Estimated by a model fitted to DFT

estimated r2SCAN+rVV10 predicts that Fm-3m ZrN(100) on Pm-3m MgAu(111) has an interface separation energy of 1.58 J/m^2.

estimated r2SCAN+rVV10 gives ZrB₁₂ (111) with a Ta (111) overlayer an interface separation energy of 5.72 J/m^2.

estimated r2SCAN+rVV10 gives Pnma Pd3B(010) on I4/mcm Mo5Ge3(101) an interface separation energy of 3.52 J/m^2.

estimated r2SCAN+rVV10 gives Ge₂Sb₂Te₅ (0001) with a cubic TaN (100) overlayer (remark: this method failed a lab check: work of separation) an interface separation energy of 0.84 J/m^2.